Within ML-r2SCAN+rVV10, Ge-Si-Se glass (19 at.% Si and 16 at.% Se, balance Ge) (remark: a learned potential made the glass) is found to have an elastic modulus of 74 GPa. Within ML-r2SCAN, YAu₇Al₅ (Imm2) is found to have an incompressibility of 128 GPa.